ML-r2SCAN+rVV10, against HSE06's band edges gives interstitial H in PdSiSe3 in C2/m a depth of the deepest CTL from the closest band edge of 0.483 eV.

ML-r2SCAN+rVV10 predicts that Co1 Pd1 Sr6 in C2/m has a −ε′/ε″ (633 nm) of 0.67.

ML-r2SCAN predicts that Fe1 Si1 W2 in Fm-3m has a Poisson ratio of 0.308.

ML-r2SCAN predicts that Tb6Zr6GaFeO24 in Pm (remark: 4f levels left out) has a predicted band gap volume deformation potential of -0.36 eV.